Estimates from a network trained on simulations for known or invented materials

formula & space group & theory & non-SOC r2SCAN band gap [eV] \\
\hline
C16H19BrO3 & P-1 & ML-r2SCAN & 3.60 \\
C12H7Cl2NSe6 & Pc & ML-r2SCAN & 1.87 \\
ordered Li2Ca3AgSbAs1.5P0.5 & R3 & ML-r2SCAN & 1.09 \\
CsTlGeOS2 & Aem2 & ML-r2SCAN & 2.82 \\